Estimates, from a fitted model

Columns: ML-estimated atomic volume [Å^3]; ML-estimated Debye characteristic temperature [K]; ML-estimated energy of formation [eV/atom]
NaH3Ge6N8O9 (space group P-1): 12.91, 354, -0.8
Hf2Cu0.96Ge0.04: 18.68, 265, -0.16
CeP1.9As0.1N2O8 (space group Imma): 16.20, 315, -2.1
H2PbINO: 18.15, 160, -0.57
BiH9C3SF4: 11.39, 207, -0.69
Lu0.96Pr0.04PO4: 11.66, 486, -3.4
La2Mn12P7: 14.47, 435, -0.71
Ho4InPt2Ge4 (space group C2/m): 20.4, 271, -1.0